None of the values below was calculated or measured; each is a machine-learned estimate of what the named method would yield. Some random noise has been added.

ML-predicted HSE06 | a pair of adjacent defects in quartz-type GeO2 comprising the Ca-on-Ge substitution and the F_O substitutional defect | defect-pair binding energy (all species neutral, positive for attraction) | 6.00 eV
Here the pair binding energy (energy of the isolated neutral defects minus that of the neutral pair) for a vacancy on the Si sublattice and an interstitial Pd atom on neighbouring sites in orthorhombic Si2N2O is given by ML-predicted HSE06 as 7.4 eV.
Our ML-predicted HSE06 estimate of the binding energy for the first-neighbour pair formed by the Si-on-O substitution and Nb on the Sr sublattice in tetragonal SrTiO3 (remark: all defects neutral) is 3.9 eV.
The pair binding energy obtained with ML-predicted HSE06 for the Ni interstitial adjacent to P substituting for Zr in monoclinic ZrO2 (remark: all defects neutral) is about 1.7 eV.
